A fitted model's guesses (not simulated directly):

Calculations on the (1110) surface of CsLiZnS2 [I-4m2] with ML-RPBE yield a ΔE_H (RPBE) of 1.5 eV. With an ML model of the study of adsorption in HSE06 (starting from r²SCAN's structures), we obtain for the (001) surface of NaLaMgMoO6 [C2/m] a ΔE_ads(OH) at the HSE06 level of 1.6 eV. Calculations on the (110) surface of Fe3Co2Rh [P4/mmm] with an ML model of the study of adsorption in HSE06 (starting from r²SCAN's structures) yield a HSE06 adsorption energy of S of -2.3 eV. Calculations on the (010) surface of La2NiZn2 [Cmcm] with ML-DFT-r2SCAN yield a r²SCAN ΔE_ads(H) of -0.6 eV. With ML-RPBE, we obtain for the (10-17) surface of Mg2Cu2Ge [R-3m] a RPBE adsorption energy of NH2 of -0.4 eV. With an ML model of the study of adsorption in HSE06 (starting from r²SCAN+rVV10's structures), we obtain for the (100) surface of HfMo2O8 [P213] a HSE06 adsorption energy of S of 0.9 eV. With ML-RPBE, we obtain for the (0001) surface of Hf4InC2Bi [P-6m2] a RPBE adsorption energy of CO of -2.3 eV. With an ML model of the study of adsorption in HSE06 (starting from r²SCAN+rVV10's structures), we obtain for the (111) surface of RuO2 [Pa-3] a ΔE_ads(COOH) at the HSE06 level of -0.9 eV. With ML-DFT-r2SCAN, we obtain for the (0001) surface of Au4Al2Sn [R-3m] a r²SCAN ΔE_ads(H) of 0.3 eV. With an ML model of the study of adsorption in HSE06+D4 (starting from r²SCAN's structures), we obtain for the (100) surface of Al5TaC4 [C2/m] a HSE06-D4 adsorption energy of H2O of -0.9 eV. With an ML model of the study of adsorption in HSE06 (starting from r²SCAN's structures), we obtain for the (10-11) surface of La3BiN [P63/mmc] a HSE06 adsorption energy of H of -1.0 eV. Calculations on the (102) surface of SrAg6Sn2 [P4/mmm] with an ML model of the study of adsorption in HSE06 (starting from r²SCAN+rVV10's structures) yield a HSE06 adsorption energy of H of 0.1 eV.